Estimates from a network trained on simulations (not first-principles results).

cubic Y2Pd2O7 [Fd-3m, #227], T/K = 300 by ML-r2SCAN meta-GGA => wavenumber below which vibrational modes carry 50% of the heat current 65 1/cm
Li6ThZr2N6 [P-31m], at 300 K by ML-r2SCAN meta-GGA => wavenumber below which vibrational modes carry 50% of the heat current 70 1/cm
LaY3Sc4O12 [Pm], at 300 K by ML-r2SCAN meta-GGA => wavenumber below which vibrational modes carry 50% of the heat current 59 1/cm
C2H4N2O2 [P21/c], at 300 K by ML-r2SCAN meta-GGA => wavenumber below which vibrational modes carry 50% of the heat current 64 1/cm
monoclinic Hg4As3P3Cl2 [Cc, #9], T/K = 300 by ML-r²SCAN+rVV10 => wavenumber below which vibrational modes carry 50% of the heat current 24 1/cm
orthorhombic La2HfO5 [Cmcm, #63], T/K = 300 by ML-r2SCAN meta-GGA => wavenumber below which vibrational modes carry 50% of the heat current 51 1/cm
BaCa(SeO4)2 [C2/c], at 300 K by ML-r2SCAN meta-GGA => wavenumber below which vibrational modes carry 50% of the heat current 43 1/cm
K3NaW2O8 [C2/c], at 300 K by ML-r2SCAN meta-GGA => wavenumber below which vibrational modes carry 50% of the heat current 36 1/cm